SrAu2F8 [P2_1/c] was studied in ML-r2SCAN, where its vibrational free energy (1000 K) equals -330 meV/atom.